Neural-network predictions for known or invented materials.

ML-r²SCAN+rVV10 run on orthorhombic AlInN2(100) [wurtzite (11-20)] with a rhombohedral NaHoS2(10-14) overlayer (remark: this method failed a lab check) finished: ideal work of separation = 1.6 J/m2
ML-r²SCAN+rVV10 run on F-43m BeS(100) on R-3m AgScO2(01-12) (remark: this method failed a lab check) finished: ideal work of separation = 1.4 J/m2